Lu3CrGa9B3Mo (space group Cmcm) was studied in ML-r²SCAN, where its plasma frequency equals 2.41 eV.
Within ML-r²SCAN, Pd2Ti2Hf (space group I4/mmm) is found to have a plasma frequency of 4.12 eV.
Within ML-r²SCAN, Fe4Al3La2Si3 (space group Cmcm) is found to have a plasma frequency of 1.62 eV.
Within ML-r²SCAN, CaMgBe3Ni3Ge4 (space group P4/mmm) is found to have a plasma frequency of 4.51 eV.